Machine-learning estimates, not calculations

According to ML-predicted r²SCAN+rVV10, monoclinic V2Se9 (110)/triclinic Nb2Se9 (010) has a work of interfacial separation of 0.86 J m-2. At the ML-predicted r²SCAN+rVV10 level, hexagonal LiPd (10-10)/PbFCl-type CaHBr (001) (remark: this method failed a lab check: work of separation) shows a work of interfacial separation of 0.55 J m-2. At the ML-predicted r²SCAN+rVV10 level, Fddd TiGe2(111) on Pmmn Ag3Sn(100) shows a work of interfacial separation of 1.2 J m-2. At the ML-predicted r²SCAN+rVV10 level, CuZn (110) on YB6 (111) (remark: this method has passed no lab check, and failed one on pairs that react) shows a work of separation (WoS) of 1.76 J m-2. According to ML-predicted r²SCAN+rVV10, orthorhombic Ru5Si3 (110)/ilmenite-type CaSnO3 (10-14) (remark: this method failed a lab check: work of separation) has a work of interfacial separation of 1.87 J m-2. At the ML-predicted r²SCAN+rVV10 level, tetragonal GeO2 (100)/monoclinic Al2O3 (100) shows a work of interfacial separation of 0.61 J m-2. According to ML-predicted r²SCAN+rVV10, L12 VRh3 (111)/hexagonal SrPd5 (10-10) has a work of interfacial separation of 3.83 J m-2. According to ML-predicted r²SCAN+rVV10, hexagonal TaB2 (10-11)/TiSi2 (021) (Cmcm) has a work of interfacial separation of 2.45 J m-2. According to ML-predicted r²SCAN+rVV10, Pm-3m CoAl(110) on Pm-3m LuPd(111) has a work of interfacial separation of 3.25 J m-2. At the ML-predicted r²SCAN+rVV10 level, orthorhombic V3B4 (001)/cubic CdTe (100) (remark: this method failed a lab check: work of separation) shows a work of interfacial separation of 1.95 J m-2. At the ML-predicted r²SCAN+rVV10 level, orthorhombic TiSi (001)/cubic CoSi2 (110) shows a work of interfacial separation of 2.8 J m-2. At the ML-predicted r²SCAN+rVV10 level, tetragonal NbTe4 (100)/cubic YZn (110) shows a work of interfacial separation of 1.82 J m-2. According to ML-predicted r²SCAN+rVV10, tetragonal CoPt (100)/rhombohedral Sb (0001) has a work of interfacial separation of 2.19 J m-2. At the ML-predicted r²SCAN+rVV10 level, monoclinic MoO2 (10-1)/tetragonal CuBSe2 (110) (remark: this method failed a lab check: work of separation) shows a work of interfacial separation of 1.39 J m-2. At the ML-predicted r²SCAN+rVV10 level, tetragonal FePt (100)/zinc-blende AlSb (110) (remark: this method failed a lab check: work of separation) shows a work of interfacial separation of 2.3 J m-2. According to ML-predicted r²SCAN+rVV10, C2/m TiO(20-1) on Fm-3m MgO(100) (remark: this method failed a lab check: work of separation) has a work of interfacial separation of 2.24 J m-2.